At the ML-r2SCAN+rVV10 level, C16H40Ir2N2Se6 in #111 shows an electron band mass of 2.24 m₀.